Estimated by a model fitted to DFT

| Compound | Symmetry | Case | Functional | Remark | Result |
|---|---|---|---|---|---|
| beta-silicon nitride | P6_3/m, hexagonal | nitrogen–silicon divacancy (VN–VSi) | estimated HSE | shallow levels aren't counted | (0/+1) CTL above the VBM 0.93 eV |
| diamond cubic silicon | Fd-3m, cubic | As-Li pair (As_Si–Li_i) | ML-estimated HSE | - | pairing energy for E_F = E_v + E_g/2 (positive = bound) -0.47 eV |
| 4H-silicon carbide | P6_3mc, hexagonal | P-S pair (PSi–SSi) | surrogate HSE | - | pairing energy for n-type limit, E_F = E_c (positive = bound) 0.56 eV |
| alpha-alumina | - | Fe-Si pair (FeAl–SiAl) | estimated HSE | - | pairing energy for (Fe_Al-Si_Al)[+1] from Fe_Al[0] + Si_Al[+1] (positive = bound) 0.09 eV |
| β-Ga2O3 | C2/m | B on Ga's site next to interstitial O | ML-predicted HSE | shallow levels aren't counted | (0/+1) CTL above the VBM 1.6 eV |
| monoclinic HfO2 | P21/c | Mo on Hf's site next to Zr on Hf's site | surrogate HSE | shallow levels aren't counted | (-3/-1) CTL below the CBM 0.15 eV |
| monoclinic zirconia | - | La-O pair (La_Zr–O_i) | ML-HSE | - | pairing energy for (La_Zr-O_i)[+1] from La_Zr[-1] + O_i[+2] (positive = bound) 1.12 eV |
| 2H-aluminum nitride | - | Re-Li pair (Re_Al–Li_i) | estimated HSE | - | pairing energy for (Re_Al-Li_i)[+2] from Re_Al[+1] + Li_i[+1] (positive = bound) -0.37 eV |
| quartz (silica) | P3_221, trigonal | C-H pair (C_i–H_i) | estimated HSE | - | pairing energy for (C_i-H_i)[0] from C_i[0] + H_i[0] (positive = bound) 3.37 eV |
| anatase titanium dioxide | - | Ni_i diffusion, +4 charge state | surrogate r²SCAN | - | migration barrier 1.09 eV |